Output of a DFT surrogate (not first-principles results)

Q: What does ML-r2SCAN give for a (1 1 1) slab of Cs₂AgLaBr₆ (cesium silver lanthanum bromide) (Fm3̄m, No. 225)?
A: The ionization potential (IP) is 6.17 eV.

Q: What does ML-r2SCAN give for ScRhCu₂ intermetallic (F4̄3m, No. 216)?
A: The estimated bandgap is 0.00 eV.

Task: estimate the ML-r2SCAN+rVV10 result for Bi2PdGe (I422).
Answer: estimated bandgap 0.00 eV

Task: estimate the ML-r2SCAN with HSE06's shift result for amorphous Hf70La19Si11 oxide (remark: a learned potential made the glass; this method failed a lab check).
Answer: estimated Eg (Tauc) 5.63 eV

Task: estimate the ML-r2SCAN result for Ac₄Zn₄P₄S₃O (P2₁, No. 4) (remark: without LO-TO splitting).
Answer: highest Γ-point phonon frequency 403 cm-1

Q: What does ML-r2SCAN give for Sr₂Au₃In₄Al intermetallic (P4̄m2, No. 115)?
A: The modulus of rigidity is 20.5 GPa.

Q: What does ML-r2SCAN+rVV10 give for BaCa₂Ag₆Sn₃Se₁₂ (Fdd2, No. 43)?
A: The B0 is 42.4 GPa.

Task: estimate the ML-r2SCAN result for K₂Sn₂O₃ (potassium tin oxide) (Pma2, No. 28).
Answer: electronic contribution to the dielectric constant from r2SCAN 3.98

Q: What does ML-r2SCAN with HSE06's shift give for melt-quenched amorphous Si₀.₇₉Sr₀.₂₁O₀.₉₅N₀.₅₆ (remark: a learned potential made the glass; this method failed a lab check)?
A: The estimated Eg (Tauc) is 5.19 eV.

Q: What does ML-HSE06 with spin–orbit coupling give for the Hg₀.₅₆₂₅Zn₀.₄₃₇₅S–AlAs heterointerface on GaP(001) (remark: this method failed a lab check)?
A: The Ev(Hg₀.₅₆₂₅Zn₀.₄₃₇₅S) - Ev(AlAs) is -0.57 eV.

Q: What does ML-r2SCAN with HSE06 band edges give for CdSe (0001̄) covered by NbAl₃ (remark: this method failed a lab check)?
A: The barrier height ΦBn is -0.13 eV.

Q: What does ML-r2SCAN+rVV10 with HSE06 band edges give for F-43m SiGe(110) on Fd-3m MgAl2O4(110)?
A: The Ev(SiGe) - Ev(MgAl₂O₄) is 4.54 eV.

Task: estimate the ML-r2SCAN+rVV10 result for ML PtSe₂ supported on Ag (111).
Answer: unrelaxed work of separation W_sep 0.90 J m-2

Task: estimate the ML-r2SCAN result for NaLuF₄ (sodium lutetium fluoride) (Pnma, No. 62).
Answer: me* 0.55 m_e

Task: estimate the ML-HSE06 result for C18H15Br6FO5 (P1).
Answer: estimated bandgap 4.40 eV

Task: estimate the ML-HSE06 with spin–orbit coupling result for the Al₀.₀₆₂₅Ga₀.₉₃₇₅As₀.₈₁₂₅Sb₀.₁₈₇₅–In₀.₀₆₂₅Al₀.₉₃₇₅As₀.₁₂₅P₀.₈₇₅ heterointerface on GaP(001) (remark: this method failed a lab check).
Answer: Ev(Al₀.₀₆₂₅Ga₀.₉₃₇₅As₀.₈₁₂₅Sb₀.₁₈₇₅) - Ev(In₀.₀₆₂₅Al₀.₉₃₇₅As₀.₁₂₅P₀.₈₇₅) 1.40 eV

Q: What does ML-r2SCAN give for CdW on amorphous Al2O3 (remark: a learned potential made the glass; this method failed a lab check)?
A: The EWF is 3.93 eV.

Q: What does ML-r2SCAN+rVV10 give for Fm3̄m NdSe (100)/R3m BaTiO₃ (112̄0), coincidence cell 2 (remark: this method failed a lab check)?
A: The work of separation (WoS) is 1.33 J m-2.

Q: What does ML-r2SCAN give for a (0 0 1) slab of NdRh₃La₂ intermetallic (C2/m, No. 12)?
A: The work function is 2.52 eV.

Q: What does ML-r2SCAN+rVV10 with HSE06 band edges give for the Ni (001)/B-type pentoxide-type Ta₂O₅ (111) interface?
A: The barrier height ΦBn is 1.11 eV.

Task: estimate the ML-r2SCAN result for Rb₃Bi₂(PO₄)₃ (C2/c, No. 15).
Answer: modulus of rigidity 27.1 GPa

Q: What does ML-r2SCAN+rVV10 give for C₁₂H₈O₃S (P1̄, No. 2)?
A: The me* is 6.2 m_e.

Q: What does ML-r2SCAN give for a dilute Ag solute in Ti (P6₃/mmc, No. 194)?
A: The solution energy E_sol (elemental solute reference) is 0.43 eV.

Q: What does ML-r2SCAN give for K2ZnHfSe3S (Cm)?
A: The estimated bandgap is 1.22 eV.

Task: estimate the ML-r2SCAN result for Sr₃AuGe₃ (strontium gold germanide) (C2/m, No. 12).
Answer: enthalpy of formation -0.73 eV/atom

Q: What does ML-r2SCAN+rVV10 give for a (1 0 1̄) slab of K₂InGaTe₄ (potassium indium gallium telluride) (P2₁, No. 4)?
A: The ionization potential (IP) is 4.54 eV.

Q: What does ML-HSE06 give for La2Fe3Sn9Ir13 (Pmna)?
A: The estimated bandgap is 0.00 eV.

Task: estimate the ML-DD-RSH-CAM result for an As vacancy defect in BeMgSn₂As₄ (beryllium magnesium tin arsenide) (I4̄, No. 82) (remark: further charges may be stable).
Answer: acceptor ionization energy (0/-) 0.67 eV

Q: What does ML-r2SCAN give for Y₄FeCoRh intermetallic (P2/m, No. 10)?
A: The enthalpy of formation is -0.23 eV/atom.

Q: What does ML-r2SCAN+rVV10 give for Ca₃BiAs₂P (P6₃mc, No. 186)?
A: The estimated bandgap is 0.46 eV.

Task: estimate the ML-r2SCAN+rVV10 with HSE06 band edges result for the I4₁/amd SrCu₂O₂ (100)/P4₂/mnm SnO₂ (100) heterointerface, coincidence cell 2.
Answer: Ev(SrCu₂O₂) - Ev(SnO₂) 2.65 eV

Task: estimate the ML-r2SCAN+rVV10 with HSE06 band edges result for the F4̄3m LiZnP (110)/P4̄m2 InGaP₂ (001) [zincblende (100)] heterointerface.
Answer: Ev(LiZnP) - Ev(InGaP₂) 0.24 eV